## monoclinic LiMo₂O₄ (C2/c)
ML-r2SCAN+U and HSE06 results
ωLO,max: 706 cm⁻¹

## triclinic As₂CaCoO₇ (P-1)
ML-r2SCAN+U results
single-crystal elastic constant C33: 135 GPa